Approximate values: calculated results with some random noise added.

Next is Ge (001) contacted by Zr₂Ag (remark: this method failed its lab check), where approximate r2SCAN with HSE06 band edges puts the E_F − E_v at the interface at about 1.00 eV.
If approximate HSE06 is used for interstitial In (Inᵢ) diffusion in zinc-blende gallium antimonide (+1 charge state), the resulting energy barrier for three-dimensional migration is 1.71 eV.
For reference, the approximate HSE06 metastable (−/0) acceptor level below the conduction band for the O–O complex (O_N–O_N) in wurtzite aluminum nitride (P6₃mc) is 0.5 eV.
Checked the approximate r2SCAN energy of partitioning from GaAs into Al₀.₂₅Ga₀.₇₅As for the S-on-As substitutional defect at the interface of Al₀.₂₅Ga₀.₇₅As on (001)-oriented GaAs (1.56×10¹⁴ per cm²) and got -0.01 eV.
Question: For Mo₀.₅W₀.₅Te₂/ZrS₂ bilayer (remark: unreliable, as it has next to no gap), what is the E_c(Mo₀.₅W₀.₅Te₂) - E_c(ZrS₂) in approximate r2SCAN+rVV10 with HSE06 band edges? Answer: about 1.3 eV.
For the C–Zn complex (C_P–Zn_In) in zinc-blende indium phosphide (F4̄3m) (remark: C_P–Zn_In(+2) can rearrange into a lower defect; the host may rearrange around C_P–Zn_In(+2)), the approximate HSE06 (−/2+) transition level below the conduction band is 1.3 eV.
We consider the B–Ge complex (B_C–Ge_Si) in 4H-silicon carbide, for which the approximate r2SCAN lowest energy found at a separation of 3.61 Å relative to the nearest-neighbor pair (charge state -1) is 0.24 eV.
In the case of Va_In-mediated Ga_In diffusion in zinc-blende indium phosphide (-3 charge state), the highest solute-jump saddle-point energy E_sp from approximate HSE06 is 2.49 eV.
Within approximate HSE06+SOC, the E_seg relative to the bulk for boron replacing silicon at site 2 (surrounded by 1 Ni and 3 Si) in atomic plane 1 of sample 3 of an amorphous Ni₀.₅₀Si₀.₅₀ contact on silicon comes to about 0.27 eV.
The predicted E_seg relative to the bulk for the phosphorus impurity occupying germanium site 2 in plane 3, surrounded by 3 Ge and 1 Si, at an amorphous Ni₀.₅₀(Si,Ge)0.50 contact on Si₀.₅Ge₀.₅ (sample 3), using approximate r2SCAN (VASP, unrelaxed, k points: 4), is -0.73 eV.
Next is the Si–H complex (Si_C–Hᵢ) in cubic diamond (carbon) (remark: Si_C–H_i(0) is lower with its parts further apart), where approximate HSE06 puts the (−/0) acceptor level below the conduction band at about 1.7 eV.
For ZrSe₃/Cu₂WS₄ bilayer (remark: this method failed a lab check: barrier for holes), the E_v(Cu₂WS₄) - E_v(ZrSe₃) at the approximate r2SCAN+rVV10 with HSE06 band edges level of theory is -0.38 eV.
At the approximate HSE06 level, the (3−/−) transition level above the valence band for the vacancy–H complex (Va_O–Hᵢ) in wurtzite beryllium oxide (P6₃mc) is about 8.88 eV.
In the case of an InP/Hg₀.₃₇₅Mg₀.₆₂₅S heterostructure, pseudomorphic on InP(110) (remark: this method failed a lab check: barrier for electrons), the E_c(Hg₀.₃₇₅Mg₀.₆₂₅S) - E_c(InP) from approximate HSE06+SOC is 0.0 eV.
